# ML estimates (not simulated directly)

[ML-r²SCAN] NdZr₂IrO₈ [Cmmm, orthorhombic]: Poisson's ratio ν = 0.324
[ML-r²SCAN] Nb4SiGe6Sb [Cmmm]: Poisson's ratio ν = 0.214
[ML-r²SCAN] BaPd₅Ga₂ [Immm, orthorhombic]: Poisson's ratio ν = 0.323
[ML-r²SCAN] Sr₁₃Pt₂ [P1̄, triclinic]: Poisson's ratio ν = 0.259
[ML-r²SCAN] Sc₃NiTl [Fmmm, orthorhombic]: Poisson's ratio ν = 0.342
[ML-r²SCAN] Sr₂Pd₃Ge₅ [Ibam, orthorhombic]: Poisson's ratio ν = 0.328
[ML-r²SCAN] Ca3Ru2 [R-3c]: Poisson's ratio ν = 0.307
[ML-r²SCAN] Pt2Ti4Mo3 [P-3m1]: Poisson's ratio ν = 0.311